Surrogate-model predictions for real and hypothetical materials (not first-principles results):

At the ML-r2SCAN+rVV10, averaged at 300 K level, orthorhombic aluminum titanium oxide Al$_{2}$TiO$_{5}$ [Pbam] shows an average hole effective mass of 2.76 m0.
At the ML-r2SCAN level, tetragonal Cr$_{3}$Pd$_{12}$Al intermetallic [P4/mmm] shows a bulk modulus B of 171 GPa.
According to ML-rev-vdW-DF2, Lu3AsTe3S3 [R3m] has an estimated energy band gap of 0.65 eV.
According to ML-r2SCAN+rVV10, the cubic F7 P1 Pb1 (201) surface [P2$_{1}$3] has a surface formation energy of 0.32 J m⁻².
According to ML-r2SCAN+rVV10 with HSE06 band edges, Au(111) on AgGaSe$_{2}$(101) (remark: this method failed a lab check) has an n-type Schottky barrier height of 0.54 eV.
At the ML-r2SCAN+rVV10 level, the Mg$_{2}$SiO$_{4}$(010)/CuGaSe$_{2}$(101) interface, lattice match 2 (remark: this method failed a lab check) shows an interfacial work of separation of 0.86 J m⁻².
According to ML-r2SCAN, monoclinic titanium cobalt iridium germanide Ti$_{9}$Co$_{8}$Ir$_{18}$Ge [C2/m] has a G-modulus of 132 GPa.
According to ML-HSE06 with spin–orbit coupling, the GaP$_{1-x}$Sb$_{x}$ (x = 0.75)/Si$_{1-x}$Ge$_{x}$ (x = 0.53125) heterojunction, (110) orientation, at the in-plane lattice constant of ZnSe$_{0.75}$Te$_{0.25}$ (remark: this method failed a lab check) has a band offset VBM(GaP$_{0.25}$Sb$_{0.75}$) − VBM(Si$_{0.46875}$Ge$_{0.53125}$) of 0.32 eV.
At the ML-r2SCAN+rVV10 with HSE06 band edges level, KCl(110) grown on cubic ZnS(110) shows a band offset VBM(KCl) − VBM(ZnS) of -2.10 eV.
At the ML-HSE06 level, cubic Cl6 O1 Si2 [Pa$\bar{3}$] shows an estimated energy band gap of 6.98 eV.
According to ML-r2SCAN+rVV10, cubic barium rhodium germanide BaRhGe [P2$_{1}$3] has a G-modulus of 13.7 GPa.
According to ML-HSE06+D3, Ag2CdSiSe3S [Cm] has an estimated energy band gap of 1.57 eV.
At the ML-r2SCAN+rVV10 with HSE06 band edges level, In(101) on ScPO4(100) (zircon structure) shows an n-type Schottky barrier height of 1.70 eV.
At the ML-r2SCAN level, the interface between LaSi$_{2}$ and BAs(110) shows an interface energy per unit area of 0.17 J m⁻².
At the ML-r2SCAN level, the MgPt/a-HfSiO$_{4}$ interface (remark: a learned potential made the glass; this method failed a lab check) shows an effective gate work function φ$_{m}$,eff of 3.95 eV.
According to ML-r2SCAN, tetragonal chromium tin oxide Cr$_{2}$SnO$_{4}$ [P4$_{1}$22] has an average linear thermal expansion coefficient at room temperature of 5.9 ppm/K.
At the ML-r2SCAN+rVV10 level, GdHCl2 [P63/mmc] shows an electron effective mass m* of 16.3 m0.
At the ML-r2SCAN+D4 level, the (10$\bar{1}$4) face of rhombohedral PtAu$_{2}$ intermetallic [R$\bar{3}$m] shows an E$_{vac}$ − E$_{F}$ of 5.43 eV.
According to ML-HSE06, the monoclinic Fe2 P6 S5 Zn8 (101) surface [P2$_{1}$] (from the bulk band edges) has a VBM depth below vacuum of 5.64 eV.
According to ML-r2SCAN, rhombohedral Ti$_{2}$Pt$_{2}$Au intermetallic [R$\bar{3}$m] has a bulk modulus B of 188 GPa.
At the ML-r2SCAN+rVV10 level, a-Se$_{0.5}$W$_{0.29}$Zn$_{0.21}$ (remark: a learned potential made the glass) shows a ΔE$_{f}$ of -0.37 eV/atom.
According to ML-HSE06, cubic lutetium zinc copper oxide Lu$_{4}$Zn$_{3}$Cu$_{9}$O$_{16}$ [Pm$\bar{3}$n] has an estimated energy band gap of 0.00 eV.
At the ML-HSE06 with spin–orbit coupling level, the Si$_{1-x}$Ge$_{x}$ (x = 0.4375)/AlAs heterojunction, (110) orientation, at the in-plane lattice constant of Si$_{0.375}$Ge$_{0.625}$ (remark: this method failed a lab check) shows a band offset VBM(Si$_{0.5625}$Ge$_{0.4375}$) − VBM(AlAs) of 0.67 eV.
At the ML model of the study of a defect (r2SCAN, against HSE06's band edges) level, interstitial germanium in monoclinic silver cadmium indium sulfide Ag$_{2}$CdIn$_{2}$S$_{5}$ [Cm] (remark: further charges may be stable) shows a defect formation energy E$_{f}$ (E$_{F}$ at midgap, most favorable chemical potentials) of 1.86 eV.
According to ML-HSE06, hexagonal Co1 In1 O6 Te1 [P6$_{3}$] has an optical dielectric constant of 4.54.
According to ML-r2SCAN+rVV10, Fm-3m Ni(100) on P31c Ge3N4(10-10) (remark: this method failed a lab check) has an interfacial work of separation of 2.90 J m⁻².
According to ML-r2SCAN, rhombohedral Cr2 Hf1 N8 Sc4 Ta1 [R3m] has a formation energy per atom of -1.71 eV/atom.
At the ML-r2SCAN level, Li2Sb2NpS4 [C2/m] shows an electron effective mass m* of 3.6 m0.
According to an ML model of a dielectric-dependent hybrid with spin–orbit coupling, the LaAl$_{x}$Y$_{1-x}$O$_{3}$ (x = 0.75)/NaNb$_{x}$Sb$_{1-x}$O$_{3}$ (x = 0.75) heterojunction, (001) orientation, at the in-plane lattice constant of BaHf$_{0.75}$Sn$_{0.25}$O$_{3}$ (remark: this method failed a lab check) has a band offset CBM(NaNb$_{0.75}$Sb$_{0.25}$O$_{3}$) − CBM(LaAl$_{0.75}$Y$_{0.25}$O$_{3}$) of -2.83 eV.
According to ML-r2SCAN, the rhombohedral Al4 Ga8 Ni10 Rh5 Si3 (0001) surface [R$\bar{3}$] has a surface formation energy of 1.39 J m⁻².
At the ML-r2SCAN+rVV10 with HSE06 band edges level, VIr$_{3}$(110) on Ca$_{3}$GeO(001) (remark: this method failed a lab check) shows an n-type Schottky barrier height of 0.70 eV.
At the ML model of a learned potential level, amorphous Si59Ta26Al15 oxynitride with 40% N shows a mass per unit volume of 4.30 g/cm^3.